Surrogate-model predictions

monoclinic HfO2 [P2_1/c], substitutional Li on the Hf site paired with substitutional Sr on the Hf site (LiHf–SrHf); ML-predicted HSE06; E_bind (Fermi level at the host's own trapped hole's level, > 0 is attractive): 0.34 eV
Cu2O [Pn-3m], substitutional In on the Cu site paired with a Cu vacancy (InCu–VCu); surrogate HSE06; E_bind ((In_Cu-V_Cu)^{×} formed from In_Cu^{•} + V_Cu′, > 0 is attractive): 0.88 eV
beta-Ga2O3 [C2/m], interstitial Cu next to interstitial F; surrogate HSE06; E_bind ((Cu_i-F_i)^{×} formed from Cu_i^{•} + F_i′, > 0 is attractive): 0.79 eV
wurtzite ZnO [P63mc], Al on Zn's site next to Sb on Zn's site; surrogate HSE06; E_bind (neutral defects, > 0 is attractive): -0.41 eV
wurtzite GaN [P63mc], Cl on N's site next to Si on Ga's site; ML-estimated HSE06; E_bind (Fermi energy at mid-gap, > 0 is attractive): -1.36 eV
monoclinic ZrO2 [P2_1/c], substitutional Ba on the Zr site paired with F at an interstitial site (Ba_Zr–F_i); estimated HSE06; E_bind ((Ba_Zr-F_i)′ formed from Ba_Zr^{×} + F_i′, > 0 is attractive): 1.86 eV
α-quartz SiO2 [P3_221], Si-on-O antisite defect paired with a Si self-interstitial (Si_O–Si_i); ML-estimated HSE06; E_bind ((Si_O-Si_i)^{•} formed from Si_O^{×} + Si_i^{•}, > 0 is attractive): 5.8 eV
4H-SiC, substitutional Mg on the Si site paired with substitutional Te on the C site (MgSi–TeC); ML-predicted HSE06; E_bind ((Mg_Si-Te_C)^{•} formed from Mg_Si′ + Te_C^{••}, > 0 is attractive): 2 eV
diamond cubic Si [Fd-3m], Te substitutional paired with Li at an interstitial site (Te_Si–Li_i); ML-estimated HSE06; E_bind (Fermi energy at mid-gap, > 0 is attractive): -0.17 eV
anatase TiO2 [I4_1/amd], substitutional Hf on the Ti site paired with C at an interstitial site (Hf_Ti–C_i); estimated HSE06; E_bind ((Hf_Ti-C_i)′ formed from Hf_Ti^{×} + C_i′, > 0 is attractive): 0.11 eV
diamond-cubic Ge, Si substitutional paired with Cr at an interstitial site (Si_Ge–Cr_i); surrogate HSE06; E_bind ((Si_Ge-Cr_i)^{×} formed from Si_Ge^{×} + Cr_i^{×}, > 0 is attractive): 0.11 eV
diamond (C), Pd substitutional paired with O at an interstitial site (Pd_C–O_i); ML-estimated HSE06; E_bind ((Pd_C-O_i)′ formed from Pd_C′ + O_i^{×}, > 0 is attractive): 2.34 eV
wurtzite AlN [P6_3mc], substitutional P on the N site paired with substitutional Ti on the Al site (PN–TiAl); ML-predicted HSE06; E_bind ((P_N-Ti_Al)′ formed from P_N^{×} + Ti_Al′, > 0 is attractive): 0.55 eV
sapphire (Al2O3), O vacancy paired with Cu at an interstitial site (V_O–Cu_i); surrogate HSE06; E_bind ((V_O-Cu_i)′ formed from V_O^{×} + Cu_i′, > 0 is attractive): 2.73 eV
BN [F-43m], substitutional Mo on the B site paired with a N vacancy (MoB–VN); ML-predicted HSE06; E_bind (Fermi energy at mid-gap, > 0 is attractive): 2.8 eV
CuAu-I ordered InGaAs2 [P-4m2], Cd on In's site next to interstitial F, an ordered alloy; surrogate HSE06; E_bind (Fermi energy at mid-gap, > 0 is attractive): -0.03 eV
HfSiO4 [I41/amd], As on O's site next to Ti on Hf's site; ML-HSE06; E_bind ((As_O-Ti_Hf)′′ formed from As_O′ + Ti_Hf′, > 0 is attractive): 0.15 eV
bixbyite In2O3 [Ia-3], substitutional As on the In site paired with an O vacancy (AsIn–VO); ML-predicted HSE06; E_bind ((As_In-V_O)^{••} formed from As_In^{×} + V_O^{••}, > 0 is attractive): 1.05 eV
tetragonal SrTiO3, substitutional Li on the Ti site paired with substitutional P on the O site (LiTi–PO); estimated HSE06; E_bind ((Li_Ti-P_O)^{••} formed from Li_Ti′′′ + P_O^{•••••}, > 0 is attractive): 2 eV
rhombohedral perovskite LaAlO3, substitutional Fe on the Al site paired with substitutional Zr on the Al site (FeAl–ZrAl); estimated HSE06; E_bind ((Fe_Al-Zr_Al)^{×} formed from Fe_Al′ + Zr_Al^{•}, > 0 is attractive): 0.33 eV
MgO [Fm-3m], Li on Mg's site next to interstitial Cr; ML-estimated HSE06; E_bind (neutral defects, > 0 is attractive): 5.56 eV
zinc-blende SiGe [F-43m], Bi on Si's site next to Ga on Si's site, an ordered alloy; ML-estimated HSE06; E_bind (Fermi energy at mid-gap, > 0 is attractive): 0.29 eV
2H-MoS2 [P63/mmc], B on Mo's site next to interstitial K; surrogate HSE06; E_bind ((B_Mo-K_i)′′ formed from B_Mo′′′ + K_i^{•}, > 0 is attractive): 1.6 eV
ZnTe [F-43m], Cl on Te's site next to interstitial vanadium (V, which isn't a vacancy); ML-predicted HSE06; E_bind (Fermi energy at the conduction band edge, > 0 is attractive): 0.8 eV
cubic ZnS, substitutional F on the S site paired with Co at an interstitial site (F_S–Co_i); estimated HSE06; E_bind ((F_S-Co_i)^{••} formed from F_S^{•} + Co_i^{•}, > 0 is attractive): -0.12 eV
2H-WSe2, substitutional As on the Se site paired with substitutional Ta on the W site (AsSe–TaW); ML-HSE06; E_bind ((As_Se-Ta_W)′ formed from As_Se^{×} + Ta_W′, > 0 is attractive): -0.1 eV
HfZrO4 [Pc], substitutional C on the O site paired with substitutional Li on the Hf site (CO–LiHf), atomically ordered alloy; ML-estimated HSE06; E_bind ((C_O-Li_Hf)^{×} formed from C_O^{•••} + Li_Hf′′′, > 0 is attractive): 3.14 eV
InGaZnO4 [P2/m], substitutional Be on the In site paired with substitutional Ge on the Zn site (BeIn–GeZn), atomically ordered alloy; ML-HSE06; E_bind (Fermi energy at the valence band edge, > 0 is attractive): -0.21 eV
cubic Sc2O3, substitutional As on the O site paired with substitutional S on the O site (AsO–SO); surrogate HSE06; E_bind (neutral defects, > 0 is attractive): 0.71 eV